Surrogate-model predictions (not simulated directly)

ML-r2SCAN meta-GGA run on (010) CaRhSi2 surface (Cmcm) finished: work function = 2.60 eV
ML-r2SCAN with HSE06 band edges run on Bi2SeS2 (P321), Bi vacancy, in the growth that favours it most (remark: further charges may be stable) finished: formation energy with Fermi level in mid gap = 1.29 eV
ML-HSE06+SOC run on junction between Al0.875In0.125Sb and Ga0.8125Al0.1875Sb, (001) orientation, at the in-plane lattice constant of InP (remark: this method failed a lab check) finished: hole barrier from the first layer into the second = -0.26 eV
ML-PBEsol+SOC run on Zr8AgSn3W9 (P4_1) finished: phonon-limited resistivity at 300 K = 73 μΩ cm
ML-r2SCAN with HSE06 band edges run on B2WO6 (P2_12_12_1), O self-interstitial (O_i), at the chemical potential limit most favorable to the defect (remark: further charges may be stable) finished: formation energy with Fermi level in mid gap = 2.23 eV
ML-r2SCAN meta-GGA run on RuAsTe (P21/c), neutral Ru vacancy, Ru-rich finished: formation energy = 3.30 eV
ML-r2SCAN+U run on spinel MnRh2O4 finished: predicted band gap = 1.50 eV
ML-r2SCAN with HSE06 band edges run on HfO2 (C2/c), P on Hf's site, in the growth that favours it most (remark: further charges may be stable) finished: formation energy with Fermi level in mid gap = 1.81 eV